The ML-estimated θ_D of Sr$_{0.7}$Nd$_{0.3}$Be$_{12}$ has a value of 1030 kelvins. The ML-estimated θ_D of V$_5$Bi$_2$P$_3$S$_8$ has a value of 353 kelvins. The ML-estimated θ_D of GdGe2TeMo2 has a value of 223 kelvins. The ML-estimated θ_D of Co$_2$NiAs$_2$ has a value of 325 kelvins.